Task: estimate the ML-DFT (r2SCAN) result for FeAu3Ca4 (Pmm2).
Answer: unscreened plasma frequency 2.99 eV

Task: estimate the ML-DFT (r2SCAN) result for Ti4Sb2C3Te3 (Pmm2).
Answer: unscreened plasma frequency 3.42 eV

Q: What does ML-DFT (r2SCAN) give for Au2MgSr3Ba3 (Immm)?
A: The unscreened plasma frequency is 2.24 eV.

Task: estimate the ML-DFT (r2SCAN) result for La6CoIr2Pd (R3).
Answer: unscreened plasma frequency 2.26 eV

Q: What does ML-DFT (r2SCAN) give for Mo12Fe2Cd4N3 (Fd-3m)?
A: The unscreened plasma frequency is 2.13 eV.

Task: estimate the ML-DFT (r2SCAN) result for Ni5GaZn8Al6 (Pm).
Answer: unscreened plasma frequency 5.14 eV

Q: What does ML-DFT (r2SCAN) give for Ag2Ni2Ca3P4 (P-3m1)?
A: The unscreened plasma frequency is 3.48 eV.

Q: What does ML-DFT (r2SCAN) give for SnRh5Pd4 (P4/mmm)?
A: The unscreened plasma frequency is 5.24 eV.

Task: estimate the ML-DFT (r2SCAN) result for Y2NiSb2 (P63/mmc).
Answer: unscreened plasma frequency 1.84 eV

Q: What does ML-DFT (r2SCAN) give for Ti3ON2 (C2/m)?
A: The unscreened plasma frequency ωp from the r²SCAN functional is 3.99 eV.

Q: What does ML-DFT (r2SCAN) give for Os2Sc17 (R-3m)?
A: The unscreened plasma frequency is 1.43 eV.

Task: estimate the ML-DFT (r2SCAN) result for Ag2IrMn6 (P-3m1).
Answer: unscreened plasma frequency 2.99 eV

Task: estimate the ML-DFT (r2SCAN) result for Al3PdY2 (P6/mmm).
Answer: unscreened plasma frequency 4.03 eV

Q: What does ML-DFT (r2SCAN) give for Ca8Si3Sb2IrRh4 (I4/mmm)?
A: The unscreened plasma frequency is 2.52 eV.

Task: estimate the ML-DFT (r2SCAN) result for AuAg2Y3 (P-3m1).
Answer: unscreened plasma frequency 4.48 eV

Q: What does ML-DFT (r2SCAN) give for Hf2Cu3Ag3Te4S4 (Amm2)?
A: The unscreened plasma frequency is 1.69 eV.

Q: What does an ML model of the bands' velocities (r2SCAN, with PBEsol's spin-orbit correction) give for PdNaGe (Imm2)?
A: The unscreened plasma frequency ωp from the r²SCAN functional is 4.39 eV.

Q: What does ML-DFT (r2SCAN) give for Nb2Zr12B3N4 (Pmm2)?
A: The unscreened plasma frequency is 2.55 eV.

Task: estimate the ML-r2SCAN+rVV10 result for AlCuSr2 (R3m).
Answer: unscreened plasma frequency 3.68 eV

Q: What does ML-DFT (r2SCAN) give for Au18Pt2Zn27V15Mn3 (I41md)?
A: The unscreened plasma frequency is 2.42 eV.

Q: What does ML-r2SCAN+U give for Ni3SbP4O16 (Pm)?
A: The unscreened plasma frequency is 0.35 eV.

Q: What does ML-DFT (r2SCAN) give for Ag2Pd15Sr2 (R-3m)?
A: The unscreened plasma frequency is 3.13 eV.

Q: What does ML-r2SCAN, from the Fermi surface give for Pd13Re3 (P4/mmm)?
A: The average plasma frequency ωp is 3.53 eV.

Q: What does ML-DFT (r2SCAN) give for Ag3GeBr2F6 (C2/m)?
A: The unscreened plasma frequency is 1.26 eV.